## orthorhombic Al1 Mn1 Si2 in Pnma, No. 62, (010) surface
ML-DFT-r2SCAN results
specific surface energy: 1.60 J/m^2

## rhombohedral Ba3 Ge2 Li2 in R3m, No. 160, (01-15) surface
ML-DFT-r2SCAN results
specific surface energy: 0.52 J/m^2

## monoclinic selenium(IV) oxide in P2₁, No. 4, (100) surface
ML-r2SCAN+rVV10 results
specific surface energy: 0.35 J/m^2

## Pd5P8S2 in P21/c, (100) surface
ML-r2SCAN+rVV10 results
specific surface energy: 0.39 J/m^2

## Hf2TiCr3N6 in P4mm, (104) surface
ML-DFT-r2SCAN results
specific surface energy: 1.67 J/m^2

## tetragonal Co1 Fe6 Mn1 Ni1 Pt1 in P4mm, No. 99, (105) surface
ML-DFT-r2SCAN results
specific surface energy: 2.23 J/m^2

## tetragonal yttrium tantalate in P-42₁m, No. 113, (100) surface
ML-DFT-r2SCAN results
specific surface energy: 1.15 J/m^2

## monoclinic Ga1 O12 Rb2 Si4 Tb1 in C2/c, No. 15, (110) surface
ML-DFT-r2SCAN results
specific surface energy: 0.91 J/m^2

## monoclinic Gd4 Rh3 in C2/c, No. 15, (111) surface
ML-DFT-r2SCAN results
specific surface energy: 1.11 J/m^2

## Sr2InAlO5 in Pbcm, (010) surface
ML-DFT-r2SCAN results
specific surface energy: 1.21 J/m^2

## rhombohedral Ga2 N2 Sr1 in R-3m, No. 166, (10-14) surface
ML-DFT-r2SCAN results
specific surface energy: 0.63 J/m^2

## monoclinic Al2 Ba1 La2 O8 Pb1 in P2/m, No. 10, (001) surface
ML-DFT-r2SCAN results
specific surface energy: 0.85 J/m^2

## hexagonal Be17 Hf2 in P6₃/mmc, No. 194, (0001) surface
ML-DFT-r2SCAN results
specific surface energy: 2.61 J/m^2

## tetragonal Ru4 Ta3 Zn1 in I4/mmm, No. 139, (001) surface
ML-DFT-r2SCAN results
specific surface energy: 2.59 J/m^2

## trigonal In9 O1 in P-3m1, No. 164, (10-10) surface
ML-DFT-r2SCAN results
specific surface energy: 0.36 J/m^2

## W2CuZn5 in P4/mmm, (001) surface
ML-DFT-r2SCAN results
specific surface energy: 1.79 J/m^2